ML estimates (not first-principles results)

We ran ML-r²SCAN+rVV10 on a two-layer Ta<sub>2</sub>CBr<sub>2</sub> slab (remark: this method failed a lab check) and found that its ideal work of separation is 0.300 J m-2.

We ran ML-HSE on LiCaBS<sub>3</sub> [Pnma] and found that its electronic dielectric constant is 4.22.

When a (0 1 1)-oriented surface of Mn<sub>2</sub>Rh<sub>3</sub>Ir<sub>3</sub> [Pmmm] is calculated with ML-r²SCAN, the CH<sub>3</sub> adsorption energy using the regularized-restored SCAN (r²SCAN) functional is 0.26 eV.

We ran ML-HSE06 + spin-orbit coupling on the In<sub>0.75</sub>Ga<sub>0.25</sub>As/Al<sub>0.375</sub>Ga<sub>0.625</sub>As<sub>0.375</sub>Sb<sub>0.625</sub> interface grown on In<sub>0.625</sub>Ga<sub>0.375</sub>As(001) (remark: this method failed a lab check) and found that its conduction band offset (Al<sub>0.375</sub>Ga<sub>0.625</sub>As<sub>0.375</sub>Sb<sub>0.625</sub> relative to In<sub>0.75</sub>Ga<sub>0.25</sub>As) is 0.99 eV.

When Ti<sub>4</sub>Rh<sub>5</sub>In [P4/mmm] is calculated with ML-r²SCAN, the formation energy is -0.76 eV atom⁻¹.

When the RuAl(110)/Ti-terminated 211 MAX-structured Ti<sub>2</sub>AlN(0001) interface is calculated with ML-r²SCAN+rVV10 (remark: this method failed a lab check), the work of separation W<sub>sep</sub> is 5.35 J m-2.

When CdTeO4 [C2/c] (temperature: 300) is calculated with ML-r²SCAN, the directionally averaged lattice thermal conductivity κ<sub>l</sub> at 300 K for a monoisotopic composition (Peierls–Boltzmann equation, r2SCAN) is 4.4 W m-1 K-1.

We ran ML-r²SCAN+U on Ag<sub>3</sub>Ni<sub>3</sub>PdO<sub>8</sub> [C2/m] and found that its predicted E<sub>g</sub> is 0.00 eV.

When migration of the O vacancy in In<sub>3</sub>GaNi<sub>3</sub>Bi<sub>2</sub>O<sub>12</sub> [C2/c] (ion charge: -2, path: the easiest) is calculated with ML-r²SCAN on a learned potential's paths, the migration energy ΔE<sub>m</sub> is 0.84 eV.

We ran ML-r²SCAN on KNaSb2O4 [C2] (at 300 K) and found that its isotope-pure lattice thermal conductivity (LTC) is 1.58 W m-1 K-1.

We ran ML-r²SCAN+rVV10 on the 1L-HfSe<sub>2</sub>/MoSi<sub>2</sub>(110) interface and found that its W<sub>ad</sub> (unrelaxed) is 0.74 J m-2.

When MgF<sub>2</sub>(100) [P4<sub>2</sub>/mnm] on a CuGaS<sub>2</sub>(101) [I-42d] substrate is calculated with ML-r²SCAN+rVV10 (remark: this method failed a lab check), the work of separation W<sub>sep</sub> is 0.34 J m-2.

When Al<sub>2</sub>V<sub>5</sub>SnB<sub>2</sub>SO<sub>11</sub> [Pcca] is calculated with ML-r²SCAN (remark: without LO-TO splitting), the ω<sub>max</sub>(Γ) is 1126 1/cm.

We ran ML-r²SCAN on Sc<sub>4</sub>CSe<sub>3</sub> [I4/mmm] and found that its formation energy is -1.57 eV atom⁻¹.

We ran ML-r²SCAN+rVV10 on KAl4O2N3 [P1] and found that its m<sub>h</sub>* is 2.27 m_e.

We ran ML-r²SCAN+rVV10 on the (112) surface of Ba4Sb2Te [I-42d] and found that its surface formation energy is 0.63 J m-2.

When La<sub>4</sub>MgOS<sub>6</sub> [P6<sub>3</sub>mc] is calculated with ML-r²SCAN and HSE06, the static dielectric constant is 20.9.

We ran an ML model of the study of a defect (r²SCAN, against HSE06's band edges) on F on the S site (F<sub>S</sub>) in Cu<sub>2</sub>InAlSeS<sub>3</sub> [P1] (remark: further charges may be stable) and found that its defect formation energy for a midgap Fermi level, minimized over the allowed atomic chemical potentials is 1.60 eV.

We ran ML-r²SCAN with hybrid band edges on a-Zr<sub>0.6</sub>Al<sub>0.4</sub>O<sub>1.1</sub>N<sub>0.47</sub> in contact with GaN (remark: a learned potential made the glass; this method failed a lab check) and found that its conduction band offset (Zr<sub>0.6</sub>Al<sub>0.4</sub>O<sub>1.1</sub>N<sub>0.47</sub> relative to GaN) is 1.02 eV.

We ran ML-r²SCAN on Al<sub>13</sub>PdPtRh<sub>2</sub>Se<sub>10</sub> [Pmm2] and found that its free-carrier plasma frequency is 2.09 eV.

We ran ML-r²SCAN on TiN on Ga2AsSb(001) and found that its interface energy E<sub>int</sub> is 1.68 J m-2.

When a (11-22)-oriented surface of MgAu<sub>2</sub>Zn [P6<sub>3</sub>/mmc] is calculated with ML-r²SCAN+rVV10, the surface formation energy is 1.21 J m-2.

We ran ML-DD-RSH-CAM on Pb on the Ag site (Pb<sub>Ag</sub>) in Ag<sub>2</sub>SO<sub>3</sub> [P2<sub>1</sub>/c] (remark: further charges may be stable) and found that its ε(-1/0) − E<sub>v</sub> is 3.51 eV.

When YLuSiGeO<sub>7</sub> [P2/m] is calculated with ML-r²SCAN, the optical dielectric constant calculated with r2SCAN is 3.58.